ML-r²SCAN+rVV10 with HSE06 band edges predicts that P63/mmc MoSe2(0001) on P63/mmc BaAgP(0001), lattice match 2 has a valence band discontinuity ΔEv (positive if higher in the film) of -1.2 eV.
ML-r2SCAN gives the V2Cr3Si10O25 (20-1) surface (P2/m) a surface energy σ of 0.4 J/m².
ML-r²SCAN+rVV10 predicts that ScPu2Br6 (scandium plutonium bromide) (C2/m) has a shear modulus μ of 10 GPa.
ML-r2SCAN gives a dilute solid solution of germanium in titanium (P63/mmc) an enthalpy of dissolution of the solute from its elemental form of -1.4 eV.